| compound | symmetry | method | average electron effective mass [mₑ] |
|---|---|---|---|
| Na₂VO₂F | C2/m | ML-r2SCAN+U | 5.4 |
| Sr₃DyInS₆ | R3̄c | ML-r2SCAN+rVV10 | 0.56 |
| SrMn₃(CO₃)₄ | R32 | ML-r2SCAN+U | 1.93 |
| AgTlF₄ | P3₁21 | ML-DFT (r2SCAN) | 0.39 |